{"formula": "C10H17NO3S", "sg": "P-1, #2", "xc": "ML-HSE06", "estimated band gap [eV]": 5.38}
{"formula": "In0.4375Ga0.5625P/Al0.25Ga0.75As0.4375P0.5625 interface grown on AlP(001)", "xc": "ML-HSE06 with spin–orbit coupling", "remark": "this method failed a lab check", "hole barrier from the first layer into the second [eV]": -0.01}
{"formula": "Ba9AlSn3Sb9N2", "sg": "C2/m, #12", "xc": "ML-r2SCAN+rVV10", "remark": "without LO-TO splitting", "highest zone-center phonon [cm-1]": 744}
{"formula": "ordered Mg0.75Cd0.25O", "sg": "Cmmm, #65", "case": "(100) slab", "xc": "ML-r2SCAN", "surface energy [J/m2]": 0.87}
{"formula": "Ti2ReO6", "sg": "Pbcn, #60", "xc": "ML-r2SCANh", "static dielectric constant": 43.6}
{"formula": "TbTlIn3BS8", "sg": "P21/m", "xc": "ML-r2SCAN", "remark": "4f levels left out", "estimated band gap [eV]": 2.03}
{"formula": "LaSr4Pt2", "sg": "P2", "xc": "ML-r2SCAN", "formation energy [eV/atom]": -0.64}
{"formula": "ordered MgAl3In0.5Ga1.5", "sg": "P-4m2, #115", "xc": "ML-r2SCAN+rVV10", "estimated band gap [eV]": 0.00}
{"formula": "K(110) on Ni2B(101) (CuAl2 structure)", "xc": "ML-r2SCAN+rVV10", "remark": "this method failed a lab check", "work of separation [J/m²]": 1.37}
{"formula": "amorphous 52Ta2O5-28La2O3-20Y2O3 (mol%)", "xc": "ML-r2SCAN", "remark": "a learned potential made the glass", "formation energy [eV/atom]": -3.26}
{"formula": "a-Ge33Se39Te28", "xc": "ML-r2SCAN+D3", "remark": "a learned potential made the glass", "formation energy [eV/atom]": -0.07}
{"formula": "monolayer HfS2 on Os(0001)", "xc": "ML-r2SCAN+rVV10", "unrelaxed work of separation [J/m²]": 1.40}
{"formula": "barium tetratitanate (BaTi4O9)", "sg": "Pmmn, #59", "case": "H interstitial defect (H_i)", "xc": "ML-r2SCAN with HSE06 band edges", "remark": "further charges may be stable", "transition level above valence band (0/-1) [eV]": 4.14}
{"formula": "SnMoO4", "sg": "P213, #198", "case": "neutral Sn vacancy (VSn), tin chemical potential at its upper limit", "xc": "ML-r2SCAN", "formation energy [eV]": 3.91}
{"formula": "amorphous Si14Sn34Te52", "xc": "ML-r2SCAN+rVV10", "remark": "a learned potential made the glass", "Young's modulus [GPa]": 23.2}
{"formula": "CdGeSbP", "sg": "Cc, #9", "case": "temp. 300 K", "xc": "ML-r2SCAN", "isotopically pure lattice thermal conductivity [W/(m K)]": 6.7}
{"formula": "Cs3MoReO8", "sg": "R3m, #160", "case": "single Re ↔ Mo site swap, charge: 0", "xc": "ML-r2SCAN", "energy to exchange two nearby atoms [eV]": 1.57}
{"formula": "cubic Ir(111) covered by cubic SrSe(100), lattice match 2", "xc": "ML-r2SCAN+rVV10", "remark": "this method failed a lab check", "work of separation [J/m²]": 1.41}
{"formula": "Zr6GeTa2O18", "sg": "P21, #4", "xc": "ML-HSE06", "remark": "without LO-TO splitting", "highest zone-center phonon [cm-1]": 859}
{"formula": "α-FeSi2/3C-SiC(001)", "xc": "ML-r2SCAN", "interface energy [J/m²]": 2.02}
{"formula": "Pm-3m HoTl(100) on I-42d CuAlSe2(110)", "xc": "ML-r2SCAN+rVV10", "remark": "this method failed a lab check", "work of separation [J/m²]": 2.24}
{"formula": "barium hexaselenohypodiphosphate (Ba2P2Se6)", "sg": "P21/c, #14", "case": "Se-site Br (BrSe)", "xc": "ML-r2SCAN+rVV10 with HSE06 band edges", "remark": "further charges may be stable", "transition level above valence band (+1/0) [eV]": 1.48}
{"formula": "SrMgLa2O5", "sg": "P21/c, #14", "xc": "ML-r2SCAN", "electron effective mass [m_e]": 1.57}
{"formula": "amorphous B66Si34 oxide", "xc": "ML-r2SCAN with HSE06's shift", "remark": "a learned potential made the glass; this method failed a lab check", "estimated Tauc gap [eV]": 8.12}
{"formula": "orthorhombic Cu2SnTe3(010) deposited on rhombohedral NaTlO2(10-14)", "xc": "ML-r2SCAN+rVV10 with HSE06 band edges", "remark": "this method failed a lab check", "electron barrier [eV]": -0.21}
{"formula": "La4PAsSe2", "sg": "P2/m, #10", "xc": "ML-r2SCAN+rVV10", "shear modulus [GPa]": 43.1}
{"formula": "Mg2Ru3O8", "sg": "P63mc, #186", "case": "temperature: 300", "xc": "ML-r2SCAN", "mean lattice thermal conductivity with one isotope of each element at 300 K by the Boltzmann equation in r2SCAN [W/(m K)]": 12.7}
{"formula": "NiGa2Zn5", "sg": "I4/mmm, #139", "xc": "ML-r2SCAN", "plasma frequency [eV]": 7.62}
{"formula": "a-H42S58", "xc": "ML-r2SCAN+rVV10", "remark": "a learned potential made the glass", "Young's modulus [GPa]": 18.2}
{"formula": "Ti3Pd", "sg": "Cmcm, #63", "xc": "ML-r2SCAN", "mean linear thermal expansion at 300 K [ppm/K]": 9.3}
{"formula": "AcSiSe3", "sg": "P-1, #2", "xc": "ML-r2SCAN+rVV10", "bulk modulus [GPa]": 39.8}
{"formula": "NaCu2NbS4", "sg": "P-1, #2", "xc": "ML-r2SCAN", "hole mass [m_e]": 1.79}